According to ML-r2SCAN, Ru as a dilute alloying solute in manganese metal (Mn) [I4̄3m] has an enthalpy of solution from the pure element of -0.7 eV.